Surrogate-model predictions for possibly hypothetical materials.

With ML-r²SCAN, we obtain for the Mg-Ga-La-Ag compound MgGaLaAg [P4mm] (remark: probably metallic, and in good metals electrons carry most of the heat) a minimum lattice thermal conductivity of 0.535 W/(m K). Calculations on the Ca-Sn-Pd-Ru compound CaSn2Pd4Ru4 [P3m1] with ML-r²SCAN (remark: probably metallic, and in good metals electrons carry most of the heat) yield a minimum lattice thermal conductivity of 0.804 W/(m K). With ML-r²SCAN, we obtain for Cu2Mg3S4 (copper magnesium sulfide) [Pc] a minimum lattice thermal conductivity of 0.91 W/(m K). Calculations on LiCl (lithium chloride) [P42/ncm] with ML-r2SCAN+rVV10 yield a minimum lattice thermal conductivity of 0.90 W/(m K). With ML-r2SCAN+U, we obtain for Cr2NbSe3(PO4)6 [P2] a minimum lattice thermal conductivity of 1.18 W/(m K). With ML-r²SCAN, we obtain for SmHfZr2P4 (samarium hafnium zirconium phosphide) [P2/m] (remark: probably metallic, and in good metals electrons carry most of the heat) a minimum lattice thermal conductivity of 0.96 W/(m K). With ML-r²SCAN, we obtain for Y4AgS3 [Cmmm] (remark: probably metallic, and in good metals electrons carry most of the heat) a minimum lattice thermal conductivity of 0.742 W/(m K). Calculations on YPd2In2 [P-3m1] with ML-r²SCAN (remark: probably metallic, and in good metals electrons carry most of the heat) yield a minimum lattice thermal conductivity of 0.628 W/(m K). With ML-r²SCAN, we obtain for the Mg-Ga compound MgGa7 [Fm-3m] (remark: probably metallic, and in good metals electrons carry most of the heat) a minimum lattice thermal conductivity of 0.467 W/(m K). With ML-r²SCAN, we obtain for the Ba-Pt-Cu compound BaPt2Cu3 [P6/mmm] (remark: probably metallic, and in good metals electrons carry most of the heat) a minimum lattice thermal conductivity of 0.642 W/(m K). With ML-r²SCAN, we obtain for the Hf-Sn compound HfSn [P-6m2] (remark: probably metallic, and in good metals electrons carry most of the heat) a minimum lattice thermal conductivity of 0.531 W/(m K). With ML-r²SCAN, we obtain for SrLu2O4 [Pnma] a minimum lattice thermal conductivity of 1.10 W/(m K). With ML-r²SCAN, we obtain for Zn2NiTi3O9 (zinc nickel titanium oxide) [P-3] a minimum lattice thermal conductivity of 1.75 W/(m K). With ML-r²SCAN, we obtain for CaN2Si [I-42d] a minimum lattice thermal conductivity of 1.99 W/(m K). With ML-r2SCAN+rVV10, we obtain for NaBi2Te4 (sodium bismuth telluride) [R-3m] (remark: probably metallic, and in good metals electrons carry most of the heat) a minimum lattice thermal conductivity of 0.280 W/(m K). Calculations on CsSmZnTe3 [Cmcm] with ML-r2SCAN+rVV10 yield a minimum lattice thermal conductivity of 0.292 W/(m K).